Learned estimates of DFT results for real and hypothetical materials (not calculations):

With ML-r2SCAN, we obtain for Ag4PdTiV6 (#12) an abs((N_↑ − N_↓)/(N_↑ + N_↓)) at EF of 0 %.
With ML-r2SCAN, we obtain for NiRuSi2 (#4) an abs((N_↑ − N_↓)/(N_↑ + N_↓)) at EF of 3 %.
With ML-r2SCAN, we obtain for B2NiRu6 (#71) an abs((N_↑ − N_↓)/(N_↑ + N_↓)) at EF of 2 %.
With ML-r²SCAN+U+rVV10, we obtain for CuGe3Hg3LiO10 (#59) an abs((N_↑ − N_↓)/(N_↑ + N_↓)) at EF of 17 %.